Predictions of a model fitted to DFT for known or invented materials (not calculations)

ML-r2SCAN predicts that Y3Ni2PdFe3 (P-62m) has a ħω_p (intraband, unscreened) of 2.7 eV.
ML-r2SCAN predicts that Zr4AsP3 (P-6m2) has a ħω_p (intraband, unscreened) of 2.9 eV.
ML-r2SCAN predicts that InNi₃Ga₂ (P4/mmm) has a ħω_p (intraband, unscreened) of 6.6 eV.
ML-r2SCAN predicts that Ni₂Y₂Si₃ (Cmcm) has a ħω_p (intraband, unscreened) of 2.4 eV.